Estimates, from a fitted model

Table. ML-estimated compression modulus [GPa].
Zn0.74Fe0.18Mg0.08Al1.74B0.25O4 200
CeCo4Sb12 90
Eu12LuRu4 27
GdZr2O5 160
PrCr5 100
MgSb2S4 28
CsTePt2O6 90
Ba2TiO3 79